# Surrogate-model predictions for materials that may not exist (not simulated directly)

ML-r2SCAN+rVV10 with HSE06 band edges predicts that the rhombohedral Ni₃S₂ (011̄2)/cubic ScPtSb (110) contact (remark: this method failed a lab check) has a barrier height ΦBn of 0.9 eV.